These calculated values have been blurred a little, so none is exact

[approximate HSE06] diamond cubic Si in Fd-3m, S at a site normally held by Si and the O_i defect on neighbouring sites: Fermi-level-dependent binding energy at the valence band's top = 0.16 eV
[approximate HSE06] wurtzite GaN, nearest-neighbour pair of C occupying one Ga site and the V_N defect (remark: C_Ga–v_N can rearrange into a lower defect): binding energy of the neutral pair = 2.29 eV
[approximate HSE06] monoclinic HfO2, Y-on-Hf substitution with In substituting for Hf as its nearest neighbour: pair binding energy for a Fermi level at mid-gap = -0.01 eV
[approximate HSE06] alpha-Al2O3 in R-3c, nearest-neighbour pair of Ga on the Al sublattice and Zn occupying one Al site: binding energy (positive if they attract) (Fermi level at mid-gap) = 0.14 eV
[approximate HSE06] 4H-SiC in P63mc, substitutional P on the C site directly beside substitutional O on the C site: binding energy with pair and constituents neutral = 0.6 eV